Estimated by a model fitted to DFT

ML-estimated HSE06 gives the Cu_Si-Na_i pair in 4H-SiC a binding energy (positive if they attract) (Cu_Si(-3) + Na_i(+1) → Cu_Si–Na_i(-2)) of 2.12 eV.
ML-estimated r2SCAN gives diffusing Cr interstitials, q = +4 in Ga2O3 (β-phase) a diffusion barrier of 1.22 eV.
surrogate HSE06 gives one As atom in place of a host Zn atom with In substituting for Zn as its nearest neighbour in zinc-blende ZnSe (space group F-43m) a charge-neutral pair binding energy of 1.24 eV.
ML-HSE06 predicts that Ba substituting for Zr paired with Al substituting for Zr at nearest-neighbour distance in monoclinic ZrO2 (remark: shallow levels aren't counted) has an energy of the 0/-1 transition above the valence band top of 0.91 eV.
ML-predicted HSE06 gives hafnium at a silicon site beside arsenic replacing a nitrogen atom in β-Si3N4 an energy lowering upon pairing, As_N(+2) + Hf_Si(0) + h⁺ → As_N–Hf_Si(+3) of 1.3 eV.
ML-HSE06 gives S(F) diffusing via V(F) in the +2 charge state in orthorhombic YF3 a long-range migration barrier of 0.91 eV.
estimated r2SCAN predicts that Ar_int carrying total charge +2 in rutile GeO2 has an energy barrier for diffusion (excluding formation) of 0.98 eV.
ML-predicted HSE06 predicts that Y on Zr's site next to a vacancy of Zr in Hf0.5Zr0.5O2 in hafnia's polar orthorhombic form, with Hf and Zr in alternate (001) planes (remark: shallow levels aren't counted) has a transition level above valence band (-3/-5) of 2.18 eV.
surrogate HSE06 predicts that Ga on Si's site next to a vacancy of Si in sinoite (Si2N2O) (remark: shallow levels aren't counted) has a transition level above valence band (0/-1) of 1.98 eV.
surrogate HSE06 gives the P_Ge-Li_i complex in zinc-blende SiGe (space group F-43m) (an ordered alloy) a charge-conserving binding energy for P_Ge(+1) + Li_i(+1) + 2 e⁻ → P_Ge–Li_i(0) of 0.18 eV.
surrogate HSE06 predicts that the Sc_In substitutional defect and the Mo-on-In substitution on neighbouring sites in c-In2O3 has an association energy for Mo_In(+2) + Sc_In(0) → Mo_In–Sc_In(+2) of 0.12 eV.
estimated HSE06 predicts that W in place of one Al atom beside substitutional Mn on the Al sublattice in wurtzite AlN has a fixed-charge binding energy for Mn_Al(0) + W_Al(+3) → Mn_Al–W_Al(+3) of 0.1 eV.